Surrogate-model predictions

- monoclinic ZrO2, As on O's site next to Ti on Zr's site: surrogate HSE06 stabilization energy of the pair in As_O(+3) + Ti_Zr(0) → As_O–Ti_Zr(+3) 1.37 eV
- GaSb [F-43m], migration of interstitial nickel, zinc-blende, charge +2: estimated HSE06 long-range migration barrier 0.61 eV
- diamond-cubic Ge [Fd-3m], Co in place of one Ge atom next to an extra, interstitial O atom: ML-HSE06 binding energy, neutral complex from neutral partners 0.38 eV
- wurtzite AlN, S_N-Cr_i complex: estimated HSE06 binding energy (positive if they attract) (S_N(+1) + Cr_i(+1) → S_N–Cr_i(+2)) -0.62 eV
- monoclinic HfO2, vacant Hf site next to the B_Hf substitutional defect: estimated HSE06 (remark: shallow levels aren't counted) transition level below conduction band (-1/-3) 3.65 eV
- Si-I, Co interstitial as a nearest neighbour of the Ni_i defect: ML-estimated HSE06 fixed-charge binding energy (q = +1) 0.11 eV
- 2H-MoS2, P on S's site next to Te on S's site: ML-predicted HSE06 fixed-charge binding energy for P_S(-1) + Te_S(0) + h⁺ → P_S–Te_S(0) 0.17 eV
- GeO2, O-site Te with an adjacent O vacancy in the +2 charge state, α-quartz: ML-estimated r2SCAN migration barrier 3.13 eV
- sinoite (Si2N2O), Hf on Si's site next to a vacancy of Si: ML-estimated HSE06 (remark: shallow levels aren't counted) -2/-3 charge-state transition energy above the VBM 4.08 eV
- α-quartz SiO2, Se_O-Zr_Si complex: estimated HSE06 binding energy (attraction positive) for Se_O(+2) + Zr_Si(0) → Se_O–Zr_Si(+2) 1.89 eV
- 4H-SiC [P63mc], nearest-neighbor pair of O replacing a Si atom and Ge at a Si site: ML-predicted HSE06 (remark: shallow levels aren't counted) +2/+1 ionization level above the VBM 0.62 eV
- wurtzite ZnO, N on O's site next to Zr on Zn's site: ML-HSE06 binding energy associated with N_O(-1) + Zr_Zn(+2) → N_O–Zr_Zn(+1) 1.47 eV
- cubic diamond (C), As on C's site next to Bi on C's site: ML-predicted HSE06 (remark: shallow levels aren't counted) +2/+1 ionization level above the VBM 1.86 eV
- 2H-WS2 [P63/mmc], Mg at a site normally held by W with substitutional Re on the W site as its nearest neighbour: estimated HSE06 Fermi-level-dependent binding energy at the conduction band's bottom 1.03 eV
- 2H-WSe2, K on W's site next to Sn on W's site: ML-estimated HSE06 (remark: shallow levels aren't counted) depth of the -2/-3 level below the CBM 0.37 eV
- zinc-blende SiGe, Fe on Ge's site next to interstitial O, an ordered alloy: ML-HSE06 fixed-charge binding energy (q = +1) 0.44 eV
- ZnTe [F-43m], W interstitial in the +2 charge state, zinc-blende: estimated HSE06 migration barrier 1.33 eV
- zinc-blende ZnSe, Mn_Zn substitutional defect immediately neighbouring a single Mn atom replacing Zn: ML-predicted HSE06 neutral binding energy 0.4 eV
- zinc-blende ZnS, diffusing Zr interstitials carrying total charge +2: estimated HSE06 migration barrier 1.37 eV
- cubic Sc2O3 [Ia-3], Ga replacing a Sc atom beside Al on the Sc site: ML-predicted HSE06 charge-neutral pair binding energy 0.15 eV
- CoSi2 [Fm-3m], O migration by the vacancy mechanism, fluorite-type, on Si's site, paired with a vacancy of Si: estimated r2SCAN kinetic barrier to long-range diffusion 2.17 eV
- Al2O3 [C2/m], C_Al–V_Al pair in charge state -2, θ-phase: ML-predicted HSE06 kinetic barrier to long-range diffusion 3.41 eV
- rutile SnO2, nearest-neighbor pair of a Ni interstitial and a Li atom occupying a Sn site: estimated HSE06 charge-conserving binding energy for Li_Sn(-1) + Ni_i(+2) → Li_Sn–Ni_i(+1) 3.82 eV
- cuprite Cu2O, Si in interstitial configuration in the +2 charge state: estimated r2SCAN rate-limiting migration barrier 0.81 eV